Formula & Method & Remark & Electron barrier from the first layer into the second [eV] \\
\hline
In0.25Ga0.75As–Al0.25Ga0.75As heterointerface, pseudomorphic on In0.65Ga0.35As(001) & ML-HSE06+SOC & this method failed a lab check & 0.37 \\
In0.6875Al0.3125P/GaSb on GaSb(001) & ML-HSE06+SOC & this method failed a lab check & 0.18 \\